# A fitted model's guesses for materials that may not exist

[an ML model of the study of a defect (r2SCAN+rVV10, against HSE06's band edges)] TeSe3 (space group P1), interstitial K (remark: further charges may be stable): defect's formation energy in mid-gap, under the growth that favours it = 1.61 eV
[ML-DFT (r2SCAN)] LiPd6As (space group I4/mmm): formation energy = -0.31 eV per atom